Estimates, from a fitted model

# ML-estimated longitudinal sound speed [km/s]; ML-estimated thermal conductivity k [W/(m K)]; ML-estimated Young's modulus [gigapascals]; ML-estimated atomic volume Ω [Å³]
NaMgSi3P5 = 6.7, 6.7, 80, 20.4
barium tin bismuth selenide Ba3SnBi2Se8 = 3.22, 0.41, 50, 30.6
yttrium bismuth chloride Y2BiCl9 = 3.25, 0.73, 25, 29.0
calcium zirconium manganese germanide CaZr2Mn3Ge5 = 5.6, 2.9, 180, 16.91
FeRuBr3Cl3 = 2.66, 1.4, 22, 26.2
ordered Si0.75Sn0.25S = 4.37, 1.7, 48, 21.9
CeGe2Sn2 = 3.85, 19, 90, 23.8
Na0.98Ca0.02Al0.968Mg0.032Si2O6 = 8.7, 5.9, 200, 10.07
SrMg(GeO3)2 = 6.1, 3.8, 140, 12.48
YSeS3 = 4.29, 2.5, 52, 23.2
Y10In6CN4 = 5.4, 17, 150, 20.9
Cu2Ga0.05Ge0.95S3 = 4.85, 2.0, 77, 18.66
intermetallic La4MgCu = 3.03, 2.1, 40, 31.2
In0.9Al0.1GeTe3 [R-3] = 2.77, 0.64, 37, 31.3
LiCl0.1Br0.9 = 3.70, 1.3, 40, 20.7
CuSn0.06Ge0.94O3 = 4.66, 6.8, 80, 12.15
Mg2Sn0.2Al0.0008Sb0.0092Si0.79 = 6.9, 4.0, 100, 22.2
GeC1.017Si0.0003B0.0147 = 8.3, 240, 360, 11.97
intermetallic SrNi5 = 5.1, 36, 150, 14.46
zirconium platinum gallium antimonide Zr1.12Pt0.735Ga0.245Sb0.9 = 4.55, 3.5, 150, 20.7
calcium lead oxide CaPbO3 = 5.2, 2.8, 140, 13.69
As2S0.1Se2.9 = 2.76, 1.1, 32, 25.8
zirconium germanide Zr3Ge2 = 5.8, 15, 200, 19.36
potassium rubidium silver arsenide K1.7Rb0.3AgAs = 2.90, 0.79, 25, 30.6